Q: What does ML-r2SCAN+U shifted to the HSE06 gap give for tetragonal LiCoAlF₆ (lithium cobalt aluminum fluoride) [P4₂nm, no. 102]?
A: The Abbe number is 105.

Q: What does ML-r2SCAN+rVV10 shifted to the HSE06 gap give for orthorhombic Br₃HKRb [Cmcm, no. 63]?
A: The Abbe number is 36.